Estimates from a network trained on simulations:

With ML-r2SCAN+U, we obtain for Eu2Mn(CO3)2 (C2/m) a hole mass of 15.8 m_e. With ML-r2SCAN+rVV10, we obtain for the Ag–Se antisite pair in Ag4Ba4Si2Se9 (Pbam, #55) (charge: 0) an energy to exchange two nearby atoms of 2.60 eV. Calculations on the Co-Ni-Pd compound CoNiPd2 (P4/mmm, #123) with ML-PBEsol yield a phonon-limited resistivity at 300 K of 2.82 μΩ cm. Calculations on Ru7B3 (P63mc) with ML-r2SCAN yield a phonon-limited resistivity at 300 K of 145 μΩ cm. Calculations on GaLa6BSe6N4 (Cmm2, #35) (T = 300 K) with ML-r2SCAN yield an isotopically pure lattice thermal conductivity of 1.58 W/(m K). Calculations on TlAlTi5Zr3C6 (P-6m2, #187) with ML-r2SCAN yield a formation energy of -0.88 eV per atom. Calculations on the SrHfO3 (001)/CsICl2 (12-32) heterointerface with ML-r2SCAN+rVV10 with HSE06 band edges yield a valence offset (film less substrate) of -0.17 eV. Calculations on ZnFeNi3PtW (I-4m2) with ML-r2SCAN yield a shear modulus of 83 GPa. With ML-r2SCAN+rVV10, we obtain for CuNd3GeS7 (P63, #173) a formation energy of -1.75 eV per atom. Calculations on a neutral Cl vacancy in C4H3Cl2NS (P21/c) (Cl-rich) with ML-r2SCAN+rVV10 yield a formation energy of 2.34 eV. With ML-PBEsol, we obtain for the (01-12) surface of Ta-W-Sn compound Ta7WSn16 (P3121, #152) a surface energy of 1.30 J/m². With an ML model of the study of adsorption in HSE06+D4 (starting from r2SCAN's structures), we obtain for the (111) surface of CaCrF5 (P212121) an adsorption energy of H by HSE06+D4 of -0.65 eV. With ML-DD-RSH-CAM, we obtain for Si on Ge's site in Ru2Ge3 (Pbcn) (remark: further charges may be stable) a transition level above valence band (0/-1) of 0.89 eV. With ML-r2SCAN, we obtain for the Th-Mg-U-Fe compound Th16Mg12U3Fe8 (P-42m, #111) a bulk modulus of 54 GPa. Calculations on the LaScO3–YInO3 heterointerface grown on K0.5Ag0.5NbO3(001) with an ML model of a dielectric-dependent hybrid + SOC (remark: this method failed a lab check) yield an electron barrier from the first layer into the second of -1.26 eV. With ML-r2SCAN, we obtain for amorphous Ni-Mg-Y (27 at.% Mg and 20 at.% Y, balance Ni) (remark: a learned potential made the glass) a density of 5.55 g/cm³. With ML-r2SCAN+rVV10 with HSE06 band edges, we obtain for monolayer SnSe on Y(0001) (remark: this method failed a lab check) an electron barrier of 0.71 eV. Calculations on a tungsten atom occupying a tantalum lattice site (WTa) in strontium cobalt tantalum oxide Sr2CoTaO6 (Fm-3m, #225) with ML-HSE06 (remark: further charges may be stable) yield a transition level above valence band (+1/0) of 3.05 eV. With ML-r2SCAN, we obtain for HfZrRh (P1) a plasma frequency of 2.42 eV. Calculations on VB2 on Ga2AsSb(110) with ML-r2SCAN with HSE06 band edges (remark: this method failed a lab check) yield an electron barrier of 0.00 eV. Calculations on the (100) surface of Hg2CdOS2 (Cmc21) with ML-r2SCAN+rVV10 yield a surface energy of 0.33 J/m². With ML-r2SCAN, we obtain for Al6W5O15 (R32) an electron effective mass of 2.14 electron masses. Calculations on Cr on Al's site in Al2SbAs (I-42d) with ML-r2SCAN+rVV10 with HSE06 band edges (remark: further charges may be stable) yield a transition level above valence band (0/-1) of 1.01 eV. With ML-r2SCAN, we obtain for the cesium yttrium plutonium selenide Cs2YPuSe4 (P-1, #2) (T = 300 K) an isotopically pure lattice thermal conductivity of 1.44 W/(m K).